Machine-learning estimates, not calculations

tetragonal MnIr(112) grown on tetragonal BaTiO<sub>3</sub>(100); ML-r2SCAN+rVV10 (remark: this method failed a lab check: work of separation); work of separation (WoS): 1.9 J/m²
cubic TiN(100) grown on rhombohedral B<sub>6</sub>As(10-11); ML-r2SCAN+rVV10 (remark: this method failed a lab check: work of separation); work of separation (WoS): 1.5 J/m²
Fm-3m Al(110) on P4/mmm TiAlN2(001) [rock salt (100)]; ML-r2SCAN+rVV10; work of separation (WoS): 1.4 J/m²
P-6m2 MoP(10-10) on Fm-3m Rh(100); ML-r2SCAN+rVV10; work of separation (WoS): 4.8 J/m²
Sr(001) on top of SiC(110) (zinc blende structure); ML-r2SCAN+rVV10 (remark: this method failed its lab check); interfacial cleavage energy: 1.9 J/m²
fcc Pt(111) grown on tetragonal SrS<sub>2</sub>(100); ML-r2SCAN+rVV10 (remark: this method failed a lab check: work of separation); work of separation (WoS): 1.9 J/m²
orthorhombic HfSi<sub>2</sub>(010) grown on rhombohedral RbLaSe<sub>2</sub>(11-20); ML-r2SCAN+rVV10 (remark: this method failed a lab check: work of separation); work of separation (WoS): 1.1 J/m²
P63/mmc Be(10-11) on Fd-3m LiZn(111); ML-r2SCAN+rVV10; work of separation (WoS): 1.6 J/m²
α-Ti<sub>3</sub>SiC<sub>2</sub>(10-12) grown on tetragonal AgGaSe<sub>2</sub>(101); ML-r2SCAN+rVV10 (remark: this method failed a lab check: work of separation); work of separation (WoS): 1.5 J/m²
cubic InP(111)B grown on cubic AlAs(111)B; ML-r2SCAN+rVV10; work of separation (WoS): 1.7 J/m²
Fm-3m LiCl(100) on R-3m NiCl2(0001); ML-r2SCAN+rVV10; work of separation (WoS): 0.2 J/m²
Fm-3m TiN(100) on P-4m2 InGaAs2(100) [zincblende (110)]; ML-r2SCAN+rVV10 (remark: this method failed a lab check: work of separation); work of separation (WoS): 0.8 J/m²
Fm-3m Al(100) on P63/mcm Y5Si3(10-10); ML-r2SCAN+rVV10; work of separation (WoS): 2.3 J/m²
cubic NbC(100) grown on tetragonal ZnSiAs<sub>2</sub>(100); ML-r2SCAN+rVV10 (remark: this method failed a lab check: work of separation); work of separation (WoS): 0.7 J/m²
fcc Pd(111) grown on GaSe(0001) (P6<sub>3</sub>/mmc); ML-r2SCAN+rVV10 (remark: this method failed a lab check: work of separation); work of separation (WoS): 1 J/m²
hcp Er(0001) grown on cubic HfO<sub>2</sub>(111); ML-r2SCAN+rVV10 (remark: this method failed a lab check: work of separation); work of separation (WoS): 2.3 J/m²
orthorhombic BaAu<sub>2</sub>P<sub>4</sub>(001) grown on TiO<sub>2</sub>(112) (I4<sub>1</sub>/amd); ML-r2SCAN+rVV10; work of separation (WoS): 0.5 J/m²
tetragonal ZrS(001) grown on tetragonal Sr<sub>2</sub>TiO<sub>4</sub>(001); ML-r2SCAN+rVV10 (remark: this method failed a lab check: work of separation); work of separation (WoS): 0.5 J/m²
I-42d CaGeN2(001) on Fdd2 Ag2O3(010); ML-r2SCAN+rVV10; work of separation (WoS): 3.6 J/m²
Pbam Ti9Se2(100) on P-3m1 Nd2O2S(0001); ML-r2SCAN+rVV10 (remark: this method failed a lab check: work of separation); work of separation (WoS): 1.9 J/m²
CuAu(101) on top of NaCl(001) (rock salt type); ML-r2SCAN+rVV10 (remark: this method failed a lab check: a work of adhesion's change between two substrates); interfacial cleavage energy: 0.4 J/m²
orthorhombic NbB(001) grown on SnSe(100) (Pnma); ML-r2SCAN+rVV10 (remark: this method failed a lab check: work of separation); work of separation (WoS): 1.7 J/m²
cubic Si(110) grown on orthorhombic FeP<sub>2</sub>(010); ML-r2SCAN+rVV10; work of separation (WoS): 2.3 J/m²
orthorhombic RuAs<sub>2</sub>(101) grown on cubic CaTe(100); ML-r2SCAN+rVV10; work of separation (WoS): 0.9 J/m²